Machine-learning estimates, not calculations

Compound	Functional	Remark	Result
WN(10-12) [P-6m2] on a Si(110) [Fd-3m] substrate	estimated r2SCAN+rVV10	this method failed a lab check: work of separation	interface separation energy 3.59 J m⁻²
ZrSiSe(001) [P4/nmm] on a Si₂CN₄(100) [Aea2] substrate	estimated r2SCAN+rVV10	this method failed a lab check: work of separation	interface separation energy 0.31 J m⁻²
Re(0001)/S-ended Ti₂SC(0001) stack	estimated r2SCAN+rVV10	this method has passed no lab check, and failed one on pairs that react	work of interfacial separation per unit area 2.73 J m⁻²
TiGe₂(010) [Fddd] on a V₈N(100) [P4₂/mnm] substrate	estimated r2SCAN+rVV10	-	interface separation energy 3.92 J m⁻²
P-6m2 NbN(10-12) on P4/mmm TiAlN2(001) [rock salt (100)]	estimated r2SCAN+rVV10	-	interface separation energy 3.68 J m⁻²
Ta₂Ni(110) [I4/mcm] on an OsP₂(101) [Pnnm] substrate	estimated r2SCAN+rVV10	this method failed a lab check: work of separation	interface separation energy 4.73 J m⁻²
Pm-3m YAg(110) on Fm-3m Co(110)	estimated r2SCAN+rVV10	-	interface separation energy 3.59 J m⁻²
Fm-3m Cu(111) on P63mc CdSe(0001)B	estimated r2SCAN+rVV10	this method failed a lab check: work of separation	interface separation energy 1.48 J m⁻²
Pnma HfSi(001) on I-42d CuAlTe2(110)	estimated r2SCAN+rVV10	this method failed a lab check: work of separation	interface separation energy 1.24 J m⁻²
Fm-3m KBr(100) on Pnma ThSe2(001)	estimated r2SCAN+rVV10	-	interface separation energy 0.52 J m⁻²
Ir₂Si(001) [Pnma] on a RhSi(110) [P2₁3] substrate	estimated r2SCAN+rVV10	-	interface separation energy 3.67 J m⁻²
HfS₂(0001) [P-3m1] on a PbTi₃O₇(001) [P2₁/m] substrate	estimated r2SCAN+rVV10	-	interface separation energy 0.43 J m⁻²